{"compound": "C14H13AgClN5O4", "space_group": "P21/m, monoclinic", "method": "ML-r²SCAN", "r2SCAN-calculated gap in the absence of spin-orbit effects [eV]": 2.18}